Surrogate-model predictions

At the estimated r²SCAN+rVV10 level, a film of bcc W(110) on rhombohedral CaSnF6(01-12) (remark: this method failed a lab check: work of separation) shows an interfacial work of separation of 0.67 J m⁻². At the estimated r²SCAN+rVV10 level, a film of MAX-phase Ti2GaN(0001) on cubic YH2(111) shows an interfacial work of separation of 2.38 J m⁻². At the estimated r²SCAN+rVV10 level, a film of cubic CrN(100) on orthorhombic SrSnO3(010) shows an interfacial work of separation of 2.87 J m⁻². According to estimated r²SCAN+rVV10, a film of cubic V3Ge(100) on tetragonal Ca4Sb2O(001) (remark: this method failed a lab check: work of separation) has an interfacial work of separation of 1.87 J m⁻². According to estimated r²SCAN+rVV10, Pd(111) bonded to NiGe(210) (remark: this method has passed no lab check, and failed one on pairs that react) has an interfacial work of separation of 3.4 J m⁻². According to estimated r²SCAN+rVV10, Pnma IrSi(011) on Pm-3m TbZn(111) has an interfacial work of separation of 3.38 J m⁻². According to estimated r²SCAN+rVV10, P4/mmm TaRu(110) on I41/a BaMoO4(101) (remark: this method failed a lab check: work of separation) has an interfacial work of separation of 1.35 J m⁻². At the estimated r²SCAN+rVV10 level, a film of trigonal PtSe2(0001) on cubic Li2Te(111) (remark: this method failed a lab check: work of separation) shows an interfacial work of separation of 0.37 J m⁻². At the estimated r²SCAN+rVV10 level, a film of rhombohedral RbErO2(10-14) on cubic BaZrO3(110) shows an interfacial work of separation of 1.03 J m⁻². At the estimated r²SCAN+rVV10 level, P2/c YTaO4(001) on P-31m PbSb2O6(10-12) shows an interfacial work of separation of 1.52 J m⁻². According to estimated r²SCAN+rVV10, a film of cubic ThN(111) on cubic LaZn(110) has an interfacial work of separation of 2 J m⁻². According to estimated r²SCAN+rVV10, a film of tetragonal HgCdTe2(001) [zincblende (100)] on monoclinic Al2O3(100) has an interfacial work of separation of 0.28 J m⁻². According to estimated r²SCAN+rVV10, Fm-3m Co(110) on Pnnm PtGe2(101) has an interfacial work of separation of 3 J m⁻². At the estimated r²SCAN+rVV10 level, W(110) on Si2N2O(110) (sinoite structure) (remark: this method failed its lab check) shows an interfacial work of separation of 2.43 J m⁻². According to estimated r²SCAN+rVV10, a film of spinel Mg2GeO4(111) on orthorhombic Ag2SO4(001) has an interfacial work of separation of 1.81 J m⁻². According to estimated r²SCAN+rVV10, I41md NbAs(001) on P6422 TaSi2(10-10) has an interfacial work of separation of 4.33 J m⁻².